Estimates, from a fitted model

Each compound, then its ML-estimated band gap [eV]
C1 K3 O8 Ti1 = 3.7
Cs2ZnSn0.99Ge0.01S4 = 3.1
Cd1 Li3 Sb1 Se4 = 2.0
Ba4Ga0.2In1.8Te2Se5 = 1.9
Bi1 Gd1 O8 Ta2 [I41/amd] = 3.7
KCeGeS4 = 2.6
Ca3 F12 K2 Zr1 = 9.3
Pb0.7Sn0.3Se0.94Te0.06 = 0.10
Ge0.9Si0.1O2 = 5.1
Cl1 N1 Pb1 = 2.8
Al3 Cd3 H11 Te2 = 3.0
BaCoSeO = 1.3
Ag3 Mo3 O13 Sb1 = 2.7
Bi3 Cl2 H1 O4 = 3.2
Na3.4Al1.6TeO6 = 4.3
Ge0.17Sn0.83Sb2Te4 = 0.35